Calculated results with some random noise added

approximate HSE06 run on cubic Y2O3, Al atom occupying an Y site paired with an O_i interstitial finished: binding energy of the pair in charge state 0 = 0.73 eV
approximate HSE06 run on zinc-blende GaAs, S atom occupying an As site next to Se at an As site (remark: the host may rearrange around S_As–Se_As(0)) finished: binding energy for all-neutral constituents = -0.08 eV
approximate HSE06 run on zinc-blende InP, nearest-neighbour configuration of a single S atom replacing P and C on the P sublattice finished: binding energy, neutral complex from neutral partners = 1.17 eV
approximate HSE06 run on α-GaN, F on N's site next to S on N's site finished: energy gain upon F_N(0) + S_N(+1) → F_N–S_N(+1) = 0.92 eV
approximate HSE06 run on zinc-blende ZnS (F-43m), complex of Na substituting for Zn and a vacant Zn site at nearest-neighbour separation (remark: Na_Zn–v_Zn can rearrange into a lower defect) finished: reaction energy gain for Na_Zn(-1) + v_Zn(0) → Na_Zn–v_Zn(-1) = 0.87 eV
approximate HSE06 run on monoclinic HfO2 (P21/c), complex of an extra Cu atom between lattice sites and S on the O sublattice at nearest-neighbour separation (remark: a level of S_O–Cu_i may be missing) finished: binding energy of the +2 complex = 0.63 eV
approximate HSE06 run on α-Al2O3 (R-3c), C_O-H_i complex (remark: the host may rearrange around C_O–H_i(-3)) finished: pair binding energy (C_O(-2) + H_i(-1) → C_O–H_i(-3)) = -0.51 eV
approximate HSE06 run on baddeleyite (ZrO2), Mg on Zr's site next to Mg on Zr's site (remark: the host may rearrange around Mg_Zr–Mg_Zr(0)) finished: reaction energy gain for Mg_Zr(0) + Mg_Zr(0) → Mg_Zr–Mg_Zr(0) = 1.66 eV
approximate HSE06 run on diamond cubic Si (Fd-3m), Zn-on-Si substitution with C at an interstitial site as its nearest neighbour (remark: Zn_Si–C_i(0) can rearrange into a lower defect; Zn_Si–C_i(0) has rearranged away from the named sites; the host may rearrange around Zn_Si–C_i(0); Zn_Si–C_i can rearrange into a lower defect) finished: charge-conserving binding energy for Zn_Si(-1) + C_i(+1) → Zn_Si–C_i(0) = 1.49 eV
approximate HSE06 run on hafnon, HfSiO4, complex of Si at a Hf site and a Hf vacancy (remark: the host may rearrange around Si_Hf–v_Hf(+1); the host may rearrange around v_Hf(+1)) finished: complex binding energy for total charge +1 = 1.77 eV
approximate HSE06 run on orthorhombic Si2N2O, B at a site normally held by Si paired with the Al_Si substitutional defect at nearest-neighbour distance finished: binding energy (positive if they attract) (Al_Si(-1) + B_Si(-1) → Al_Si–B_Si(-2)) = -0.92 eV
approximate HSE06 run on wurtzite ZnO (P63mc), Ag substituting for Zn and the Sn_Zn substitutional defect side by side finished: pair binding energy at total charge +1 = 0.81 eV
approximate HSE06 run on α-quartz SiO2, complex of a C atom occupying a Si site and a C atom occupying a Si site (remark: C_Si–C_Si(0) may not be converged) finished: binding energy (positive if they attract) (between neutral defects) = -0.92 eV
approximate HSE06 run on 4H-SiC (P63mc), complex of B at a Si site and P in place of one C atom (remark: B_Si–P_C(0) can rearrange into a lower defect) finished: pair binding energy (B_Si(-1) + P_C(+1) → B_Si–P_C(0)) = 1.52 eV
approximate HSE06 run on 2H-WSe2, 1NN complex of Re substituting for W with an empty W lattice site (remark: the donor level of Re_W is probably too deep) finished: fixed-charge binding energy (q = -2) = 1.61 eV
approximate HSE06 run on HfZrO4 (Pc), C substituting for O as a nearest neighbour of C substituting for O, an ordered alloy (remark: the host may rearrange around C_O–C_O(+8); C_O–C_O(+8) may not be converged; the host may rearrange around C_O(+4); a level of C_O–C_O may be missing) finished: binding energy associated with C_O(+4) + C_O(+4) → C_O–C_O(+8) = -0.95 eV